Crystal  Space group  Case  Method  Remark  Result
Ti2Fe14CoSi4  Pn-3, No. 201  (110) surface  ML-RPBE  -  adsorption energy of H by RPBE -0.71 eV
Ra2CaN3Cl3O9  Pnma, No. 62  -  ML-DFT-r2SCAN  without LO-TO splitting  highest zone-center phonon 1463 cm⁻¹
GaP–In0.125Al0.25Ga0.625P heterointerface grown on GaP(110)  -  -  ML-HSE06+SOC  this method failed a lab check  hole barrier from the first layer into the second 0.04 eV
Pt2AuZn5  I4/mmm, No. 139  -  ML-DFT-r2SCAN  -  estimated band gap 0.00 eV
Ba0.5Ca0.5Zr0.5Hf0.5O3–Sr0.5Pb0.5SnO3 heterointerface grown on PbHfO3(001)  -  -  an ML model of a dielectric-dependent hybrid+SOC  this method failed a lab check  hole barrier from the first layer into the second -0.85 eV
ZnO(10-10)/Be5Au interface  -  -  ML-r2SCAN with HSE06 band edges  this method failed a lab check  electron barrier -0.40 eV
Lu2CuAg4Ge3  P-4m2, No. 115  -  ML-DFT-r2SCAN  -  estimated band gap 0.00 eV
La2ScZrAs4  P2/m, No. 10  -  ML-DFT-r2SCAN  -  estimated band gap 0.00 eV